Values estimated by a neural network for real and hypothetical materials.

Crystal  Theory  Remark  Result
a-(La2O3)0.418(TeO2)0.463(Ga2O3)0.075(TiO2)0.045  ML-DFT (r2SCAN)  a learned potential made the glass  ε_s 19.2
R-3m CuAlO2(01-12) on F-43m BP(110)  ML-r²SCAN+rVV10  this method failed a lab check  work of separation 0.96 J/m^2